Predictions of a model fitted to DFT

[ML-DFT-r2SCAN] La2RuGa (P21/m): reflectance trough wavelength = 511 nm
[ML-DFT-r2SCAN] tetragonal Au3AgMg4Sr2 (P-4m2): reflectance trough wavelength = 640 nm
[ML-DFT-r2SCAN] cubic GaHo4S3 (Pm-3m): reflectance trough wavelength = 484 nm
[ML-DFT-r2SCAN] tetragonal CoInRh4Al2 (P4/mmm): reflectance trough wavelength = 581 nm
[ML-DFT-r2SCAN] monoclinic Y6GeC2Te3 (C2/m): reflectance trough wavelength = 472 nm
[ML-DFT-r2SCAN] monoclinic Ni4S2Se (C2/m): reflectance trough wavelength = 454 nm
[ML-DFT-r2SCAN] monoclinic Ru6HfMg5 (C2/m): reflectance trough wavelength = 471 nm
[ML-DFT-r2SCAN] YTa2LaP4 (P2/m): reflectance trough wavelength = 548 nm
[ML-r²SCAN+rVV10] tetragonal ZnSrY (P4/nmm): reflectance trough wavelength = 449 nm
[ML-DFT-r2SCAN] ThZr2Co9 (Fmmm): reflectance trough wavelength = 494 nm
[ML-DFT-r2SCAN] orthorhombic NbSn3C4 (Cmmm): reflectance trough wavelength = 531 nm
[ML-DFT-r2SCAN] orthorhombic Sn2InRh3Tb3 (Amm2): reflectance trough wavelength = 681 nm
[ML-r²SCAN+rVV10] orthorhombic Ac4AsSe3 (Cmmm): reflectance trough wavelength = 595 nm
[ML-DFT-r2SCAN] tetragonal PdRh4Sc5 (P4/mmm): reflectance trough wavelength = 426 nm
[ML-DFT-r2SCAN] tetragonal Zn3Rh5 (P4/mmm): reflectance trough wavelength = 461 nm
[ML-DFT-r2SCAN] tetragonal Al3InAu4La2 (P-4m2): reflectance trough wavelength = 497 nm
[ML-DFT-r2SCAN] rhombohedral Al7Sn2Y2Ca (R-3m): reflectance trough wavelength = 479 nm
[ML-DFT-r2SCAN] rhombohedral GaZnNiCe (R3m): reflectance trough wavelength = 463 nm
[ML-DFT-r2SCAN] tetragonal Cu4La3Sr (P4/mmm): reflectance trough wavelength = 620 nm
[ML-DFT-r2SCAN] orthorhombic OsTbB4 (Pbam): reflectance trough wavelength = 618 nm
[ML-DFT-r2SCAN] monoclinic La2C2Pb (C2/c): reflectance trough wavelength = 480 nm
[ML-DFT-r2SCAN] orthorhombic Ni8Rh2Fe (Immm): reflectance trough wavelength = 542 nm
[ML-DFT-r2SCAN] Zr2NiPtMg2In2 (P-4m2): reflectance trough wavelength = 565 nm
[ML-DFT-r2SCAN] YAgZn10 (Pmmm): reflectance trough wavelength = 619 nm